Estimated by a model fitted to DFT

{"compound": "Ta₂Si(112) with a Pd(001) overlayer", "method": "surrogate r²SCAN+rVV10", "remark": "this method has passed no lab check, and failed one on pairs that react", "work of separation [J/m²]": 4.55}
{"compound": "LiPb(101̄1) deposited on LaVO₄(001)", "method": "surrogate r²SCAN+rVV10", "remark": "this method failed a lab check: work of separation", "work of separation [J/m²]": 1.06}
{"compound": "Co₂B(101) deposited on TiIr₃(110)", "method": "surrogate r²SCAN+rVV10", "work of separation [J/m²]": 5.24}
{"compound": "NbP(103) deposited on RbF(100)", "method": "surrogate r²SCAN+rVV10", "remark": "this method failed a lab check: work of separation", "work of separation [J/m²]": 0.4}
{"compound": "N-ended MoN(112̄0) with a Ca(111) overlayer", "method": "surrogate r²SCAN+rVV10", "remark": "this method has passed no lab check, and failed one on pairs that react", "work of separation [J/m²]": 2.64}
{"compound": "Al(110) deposited on Cu₃TaTe₄(110)", "method": "surrogate r²SCAN+rVV10", "remark": "this method failed a lab check: work of separation", "work of separation [J/m²]": 0.75}
{"compound": "NaHoS₂(101̄4) deposited on PbClF(001)", "method": "surrogate r²SCAN+rVV10", "work of separation [J/m²]": 0.66}
{"compound": "BaSrTi₂O₆(110) [perovskite (100)] deposited on c-BN(100)", "method": "surrogate r²SCAN+rVV10", "work of separation [J/m²]": 3}
{"compound": "Ru₅Si₃(010) deposited on NaN₃(112̄0)", "method": "surrogate r²SCAN+rVV10", "remark": "this method failed a lab check: work of separation", "work of separation [J/m²]": 0.76}
{"compound": "LaSb₅O₁₂(101̄4) deposited on BaMgF₄(010)", "method": "surrogate r²SCAN+rVV10", "work of separation [J/m²]": 0.41}
{"compound": "PtSi(100) deposited on cubic HfO₂(111)", "method": "surrogate r²SCAN+rVV10", "remark": "this method failed a lab check: work of separation", "work of separation [J/m²]": 1.75}
{"compound": "P-43m Cu3VSe4(100) on Fm-3m NdN(100)", "method": "surrogate r²SCAN+rVV10", "work of separation [J/m²]": 1.23}
{"compound": "Ru₂B₃(101̄2) deposited on PrCd(100)", "method": "surrogate r²SCAN+rVV10", "work of separation [J/m²]": 3.57}
{"compound": "TaNi₂(110) deposited on Yb(111)", "method": "surrogate r²SCAN+rVV10", "work of separation [J/m²]": 2.9}
{"compound": "Fddd TiSi2(010) on P-6m2 WC(10-11)", "method": "surrogate r²SCAN+rVV10", "work of separation [J/m²]": 3.7}
{"compound": "Ni₃P(101) deposited on Mo(110)", "method": "surrogate r²SCAN+rVV10", "work of separation [J/m²]": 4.46}
{"compound": "ZrRh₃(110) deposited on HfIr₃(111)", "method": "surrogate r²SCAN+rVV10", "work of separation [J/m²]": 4.56}
{"compound": "P6/mmm ZrB2(0001) on F-43m GaSb(111)A", "method": "surrogate r²SCAN+rVV10", "remark": "this method failed a lab check: work of separation", "work of separation [J/m²]": 2.72}
{"compound": "LaGaO₃(001) deposited on AlAs(110)", "method": "surrogate r²SCAN+rVV10", "work of separation [J/m²]": 1.99}
{"compound": "I41/amd YSi2(001) on P-4m2 InGaP2(112) [zincblende (110)]", "method": "surrogate r²SCAN+rVV10", "remark": "this method failed a lab check: work of separation", "work of separation [J/m²]": 0.94}
{"compound": "R-3m SrSn2As2(0001) on Pnma CuSbS2(001)", "method": "surrogate r²SCAN+rVV10", "remark": "this method failed a lab check: work of separation", "work of separation [J/m²]": 0.5}
{"compound": "Fm-3m Ac(100) on I-42m Cu2CdGeTe4(001)", "method": "surrogate r²SCAN+rVV10", "remark": "this method failed a lab check: work of separation", "work of separation [J/m²]": 2}
{"compound": "I41/amd Mo2N(001) on Pm-3m TiRu(110)", "method": "surrogate r²SCAN+rVV10", "work of separation [J/m²]": 4.15}
{"compound": "LiGa(111) deposited on BiOF(001)", "method": "surrogate r²SCAN+rVV10", "remark": "this method failed a lab check: work of separation", "work of separation [J/m²]": 0.86}
{"compound": "Ti(101̄0) deposited on MoB₂(101̄1)", "method": "surrogate r²SCAN+rVV10", "work of separation [J/m²]": 6.12}
{"compound": "R-3m Ti5Al2C3(0001) on I4/mcm CoSn2(100)", "method": "surrogate r²SCAN+rVV10", "work of separation [J/m²]": 2.98}
{"compound": "LaRh₂(110) deposited on GaO₂H(100)", "method": "surrogate r²SCAN+rVV10", "remark": "this method failed a lab check: work of separation", "work of separation [J/m²]": 1.1}
{"compound": "Pm-3m PaIr3(111) on R-3m PtCoO2(0001)", "method": "surrogate r²SCAN+rVV10", "work of separation [J/m²]": 5.95}
{"compound": "Pd(111) on Na2O(111) (antifluorite structure)", "method": "surrogate r²SCAN+rVV10", "remark": "this method failed a lab check: a work of adhesion's change between two substrates", "work of separation [J/m²]": 0.75}
{"compound": "NbIr(101) deposited on Pa(110)", "method": "surrogate r²SCAN+rVV10", "work of separation [J/m²]": 4.31}
{"compound": "I4/mmm Gd2BiO2(001) on Cmc21 Bi2SiO5(110)", "method": "surrogate r²SCAN+rVV10", "remark": "this method failed a lab check: work of separation", "work of separation [J/m²]": 2.85}
{"compound": "ZnGa₂Se₄(100) deposited on ZnGeP₂(100)", "method": "surrogate r²SCAN+rVV10", "work of separation [J/m²]": 1.51}